Estimated by a model fitted to DFT

formula & symmetry & system & method & result \\
\hline
YF3 & Pnma & interstitial Ta atoms in charge state +2, orthorhombic & ML-estimated r2SCAN & activation energy for migration 1.7 eV \\
GaAs & F-43m & interstitial Sn diffusion, zinc-blende, charge +1 & ML-predicted r2SCAN & diffusion barrier 1.01 eV \\
GeO2 & P42/mnm & interstitial Br diffusion, rutile, charge +1 & ML-r2SCAN & energy barrier for diffusion (excluding formation) 0.64 eV \\
C & Fd-3m & Hf(C) diffusing via V(C) [0], diamond-cubic & ML-estimated HSE06 & migration barrier 9.33 eV \\
germanium & - & F_Ge–V_Ge pair carrying total charge -1 & estimated r2SCAN & migration barrier 1.36 eV \\
fluorite CaF2 & - & 0 state of Co_i & ML-r2SCAN & migration barrier 0.99 eV \\
SnO2 & P42/mnm & Sb on interstitial sites [+1], rutile & ML-estimated r2SCAN & rate-limiting migration barrier 0.84 eV \\
4H-SiC & - & vacancy-mediated Ta_C (V_C partner), q = +1 & ML-predicted HSE06 & activation energy for migration 5.37 eV \\
HfO2 & Pca21 & Re migration by the interstitial mechanism, polar orthorhombic, charge +3 & ML-estimated r2SCAN & migration energy 2.99 eV \\
α-quartz SiO2 & - & mobile interstitial P in charge state +3 & estimated r2SCAN & migration barrier 1.19 eV \\
hafnon, HfSiO4 & - & substitutional As on the O sublattice diffusing with a O vacancy, q = +1 & surrogate r2SCAN & migration energy 2.67 eV \\
GaP & F-43m & carbon migration by the vacancy mechanism, zinc-blende, on P's site, paired with a vacancy of P, charge -2 & surrogate r2SCAN & migration barrier 2.63 eV \\
TiO2 & P42/mnm & interstitial Fe atom in charge state 0, rutile & ML-estimated HSE06 & energy barrier for diffusion (excluding formation) 0.52 eV \\
La2O3 & P-3m1 & vacancy-mediated Ni_La (V_La partner) in the -2 charge state, hexagonal & estimated r2SCAN & activation energy for migration 1.96 eV \\
SnO & P4/nmm & Fe migration by the interstitial mechanism, tetragonal, charge 0 & ML-r2SCAN & long-range migration barrier 0.7 eV \\
WSe2 & - & interstitially diffusing Ca in the +2 charge state, bulk 2H & ML-HSE06 & migration enthalpy 1.39 eV \\
LaAlO3 & - & +1 state of Co interstitial, rhombohedral & estimated r2SCAN & migration enthalpy 2.2 eV \\
Si2N2O & Cmc21 & 0 state of Mn(i), orthorhombic & ML-predicted HSE06 & kinetic barrier to long-range diffusion 0.48 eV \\
zinc-blende ZnSe & - & Si_Zn–V_Zn complex, q = 0 & ML-estimated r2SCAN & kinetic barrier to long-range diffusion 1.9 eV \\
ZrO2 & P21/c & interstitial Ge diffusion, monoclinic, charge -2 & ML-predicted HSE06 & migration energy 1.88 eV \\
yttrium sesquioxide (Y2O3) & Ia-3, no. 206 & migration of the vanadium interstitial, bixbyite, 5+ charge state & ML-estimated r2SCAN & migration barrier 1.84 eV \\
Cu2O & Pn-3m & migration of interstitial silicon, cuprite, charge +4 & ML-HSE06 & activation energy for migration 1.1 eV \\
YOF & R-3m & Sb(i)^-1, rhombohedral & ML-estimated r2SCAN & migration barrier 1.14 eV \\
ZnTe & F-43m & W migration by the interstitial mechanism, zinc-blende, charge +1 & ML-estimated r2SCAN & hopping barrier for long-range diffusion 0.64 eV \\
BAs & - & Br atom at an interstitial site [-1], zinc-blende & ML-r2SCAN & kinetic barrier to long-range diffusion 1.53 eV \\
wurtzite BeO & - & +3 state of interstitial I atoms & ML-r2SCAN & long-range migration barrier 2.72 eV \\
crystalline InGaZnO4, with Ga and Zn ordered in rows & - & diffusing Mn interstitials in the 0 charge state & ML-estimated HSE06 & rate-limiting migration barrier 0.39 eV \\
In2O3 & Ia-3 & Ga migration by the interstitial mechanism, bixbyite, charge +3 & ML-HSE06 & rate-limiting migration barrier 1.04 eV \\
Al2O3 & - & Ru interstitial with charge +3, θ-phase & ML-predicted r2SCAN & energy barrier for diffusion (excluding formation) 1.39 eV \\
Ga2O3 & - & diffusing As interstitials [-1], β-phase & estimated r2SCAN & migration barrier 0.51 eV \\
AlN & P63mc & migration of interstitial Y, wurtzite, charge +1 & ML-r2SCAN & migration barrier 1.45 eV \\
WS2 & P63/mmc & lanthanum migration by the interstitial mechanism, bulk 2H, charge +3 & estimated r2SCAN & energy barrier for diffusion (excluding formation) 1.54 eV \\